## Ca3MnTi2O9 (space group P-3m1), at 300 K
ML-r2SCAN+U results
isotopically pure lattice thermal conductivity: 5.2 W m⁻¹ K⁻¹

## amorphous Si85Ta9Sc6 oxide
ML-r2SCAN meta-GGA results
remark: a learned potential made the glass
form. energy: -2.96 eV/atom

## monoclinic Ni₁₀MoPt₆Rh (space group Cm, No. 8), (010) surface plane
an ML model of the study of adsorption in HSE06+D4 (starting from r2SCAN's structures) results
HSE06+D4 adsorption energy of sulfur: -2.36 eV

## hexagonal Ir₃Ge (space group P6₃/mmc, No. 194), Ir diffusion via vacancies, path: the easiest
ML-r2SCAN on a learned potential's paths results
Em: 1.88 eV

## Ag3AuSe2 (space group I4132), Sm on Ag's site, in the growth that favours it most
ML-r2SCAN with HSE06 band edges results
remark: further charges may be stable
defect formation enthalpy with the Fermi energy at midgap: 1.25 eV

## CdV on an a-HfSiO₄ substrate
ML-r2SCAN meta-GGA results
remark: a learned potential made the glass; this method failed a lab check
effective work function (EWF): 4.00 eV

## triclinic TiPb₄O₁₀ (space group P1̄, No. 2), (1̄12) surface plane, from the bulk band edges
ML-HSE06 hybrid DFT results
ionization potential (IP): 7.97 eV

## non-crystalline Ta₀.₈₇B₀.₁₃O₁.₇₂N₀.₄₃
ML-r2SCAN meta-GGA results
remark: a learned potential made the glass
static k value: 19.6

## monoclinic Ba₂CeCu₂S₅ (space group C2/m, No. 12), B replacing Cu, under the most favorable growth conditions for the defect
ML-r2SCAN with HSE06 band edges results
remark: further charges may be stable
defect formation enthalpy with the Fermi energy at midgap: 1.24 eV

## tetragonal KCdAs (space group P4/nmm, No. 129), for T = 300 K
ML-r2SCAN+rVV10 results
isotopically pure lattice thermal conductivity: 2.13 W m⁻¹ K⁻¹

## triclinic BaCaPaCoSn₂ (space group P1, No. 1)
ML-r2SCAN meta-GGA results
shear modulus: 24.7 GPa

## rhombohedral Li₃Sc₃HfSe₈ (space group R3̄m, No. 166)
ML-HSE06 hybrid DFT results
estimated electronic band gap: 1.77 eV